Estimates, from a fitted model

Columns: ML-estimated enthalpy of formation [eV/atom]; ML-estimated Debye temperature [K]; ML-estimated heat conductivity [W/m·K]
P5Te: -0.04 246 3.84
S4SmTa (#15): -1.62 267 1.39
BBr8Ti5: -1.37 200 0.92
H2IrMnO5: -1.22 432 6.1
Tb3AlN0.893Br0.047O0.055: -1.01 326 14.9
CoBr3: -0.59 147 1.28
Ho3Rh: -0.57 152 1.82
TaN0.408O0.612 (#225): -1.55 362 23.2